Machine-learning estimates, not calculations

hexagonal Hf5Ge3 (10-10) deposited on cubic ScSe (100); surrogate r²SCAN+rVV10; ideal work of separation: 1.9 J/m2
cubic Li2AgSb (110) deposited on zircon-type TbAsO4 (100); surrogate r²SCAN+rVV10; ideal work of separation: 1.1 J/m2